# Neural-network predictions for real and hypothetical materials

Calculations on amorphous Si42Al30Ta28 oxynitride with 21% N with ML-DFT (r2SCAN) (remark: a learned potential made the glass) yield an estimated band gap including tail states of 2.81 eV. With ML-r2SCAN+D3, we obtain for amorphous Ge21Ga15Te64 (remark: a learned potential made the glass) an estimated E_gap (excl. tail states) of 0.99 eV. Calculations on amorphous 63SiO2–25.3Ga2O3–11.6Sc2O3 (mol%) with ML-DFT (r2SCAN) (remark: a learned potential made the glass) yield an estimated band gap including tail states of 4.06 eV. With ML-hybrid DFT (HSE06), we obtain for amorphous 67.1SiO2–14.7Al2O3–15.3TiO2–2.9Ta2O5 (mol%) (remark: a learned potential made the glass) an estimated band gap including tail states of 4.52 eV. With ML-hybrid DFT (HSE06), we obtain for amorphous Dy52Ge48 oxynitride with 21% N (remark: a learned potential made the glass) an estimated band gap including tail states of 3.95 eV. Calculations on amorphous Ga85Hf15 oxynitride with 38% N with ML-DFT (r2SCAN) (remark: a learned potential made the glass) yield an estimated band gap including tail states of 2.49 eV. Calculations on amorphous 81.7SiO2–14.2Al2O3–4.1Y2O3 (mol%) with ML-hybrid DFT (HSE06) (remark: a learned potential made the glass) yield an estimated band gap including tail states of 5.92 eV. With ML-DFT (r2SCAN), we obtain for amorphous 62.1GeO2–28.3Sc2O3–9.7Y2O3 (mol%) (remark: a learned potential made the glass) an estimated band gap including tail states of 3.93 eV. With ML-hybrid DFT (HSE06), we obtain for a-Ga0.56Ti0.44O1.106N0.409 (remark: a learned potential made the glass) an estimated band gap including tail states of 3.24 eV. With ML-hybrid DFT (HSE06), we obtain for a-Si36Ga16Sb8S40 (remark: a learned potential made the glass) an estimated E_gap (excl. tail states) of 2.11 eV. With ML-r2SCAN+D3, we obtain for a-Ge14Te86 (remark: a learned potential made the glass) an estimated E_gap (excl. tail states) of 0.91 eV. Calculations on amorphous 92.5SiO2–7.5La2O3 (mol%) with ML-DFT (r2SCAN) (remark: a learned potential made the glass) yield an estimated band gap including tail states of 4.60 eV. Calculations on amorphous As46S7Se20Te27 with ML-r2SCAN+D3 (remark: a learned potential made the glass) yield an estimated E_gap (excl. tail states) of 1.30 eV. With ML-DFT (r2SCAN), we obtain for amorphous As96Al4 oxide (remark: a learned potential made the glass) an estimated band gap including tail states of 3.23 eV. With ML-hybrid DFT (HSE06), we obtain for amorphous 87SiO2–8TiO2–5MgO (mol%) (remark: a learned potential made the glass) an estimated band gap including tail states of 4.79 eV. Calculations on amorphous Si84Sr16 oxynitride with 34% N with ML-hybrid DFT (HSE06) (remark: a learned potential made the glass) yield an estimated band gap including tail states of 4.35 eV. Calculations on amorphous Ge18Se66Te16 with ML-hybrid DFT (HSE06) (remark: a learned potential made the glass) yield an estimated E_gap (excl. tail states) of 2.02 eV. Calculations on amorphous 72.6SiO2–15.9Sc2O3–11.5Y2O3 (mol%) with ML-hybrid DFT (HSE06) (remark: a learned potential made the glass) yield an estimated band gap including tail states of 5.71 eV. Calculations on amorphous 43.7Al2O3–34.8La2O3–21.4SiO2 (mol%) with ML-hybrid DFT (HSE06) (remark: a learned potential made the glass) yield an estimated band gap including tail states of 5.35 eV. With ML-hybrid DFT (HSE06), we obtain for a-As8Ge5Sb5Te56S26 (remark: a learned potential made the glass) an estimated E_gap (excl. tail states) of 1.46 eV. With ML-hybrid DFT (HSE06), we obtain for amorphous 71.8MgO–23.7Al2O3–4.5Sc2O3 (mol%) (remark: a learned potential made the glass) an estimated band gap including tail states of 4.71 eV. Calculations on a-Te0.5Mg0.5O0.766N0.49 with ML-DFT (r2SCAN) (remark: a learned potential made the glass) yield an estimated band gap including tail states of 2.04 eV. Calculations on a-As56Si8Ga7Te29 with ML-hybrid DFT (HSE06) (remark: a learned potential made the glass) yield an estimated E_gap (excl. tail states) of 1.54 eV. With ML-hybrid DFT (HSE06), we obtain for a-As16Te53Ga31 (remark: a learned potential made the glass) an estimated E_gap (excl. tail states) of 1.58 eV. With ML-hybrid DFT (HSE06), we obtain for amorphous Si52La48 oxynitride with 39% N (remark: a learned potential made the glass) an estimated band gap including tail states of 4.04 eV. With ML-r2SCAN+D3, we obtain for a-Si26Se74 (remark: a learned potential made the glass) an estimated E_gap (excl. tail states) of 2.16 eV. Calculations on a-Si0.56Al0.29Sr0.15O0.925N0.52 with ML-hybrid DFT (HSE06) (remark: a learned potential made the glass) yield an estimated band gap including tail states of 4.33 eV. Calculations on amorphous Al47Se38Sc8Mg7 oxide with ML-hybrid DFT (HSE06) (remark: a learned potential made the glass) yield an estimated band gap including tail states of 4.78 eV. Calculations on amorphous 85.1SiO2–14.9Sc2O3 (mol%) with ML-hybrid DFT (HSE06) (remark: a learned potential made the glass) yield an estimated band gap including tail states of 5.68 eV. With ML-hybrid DFT (HSE06), we obtain for amorphous Mg57S28La15 oxynitride with 35% N (remark: a learned potential made the glass) an estimated band gap including tail states of 3.82 eV. Calculations on amorphous As78Ti17Al5 oxide with ML-hybrid DFT (HSE06) (remark: a learned potential made the glass) yield an estimated band gap including tail states of 4.36 eV. With ML-r2SCAN+D3, we obtain for amorphous As28Sb16Ga4Te52 (remark: a learned potential made the glass) an estimated E_gap (excl. tail states) of 1.01 eV.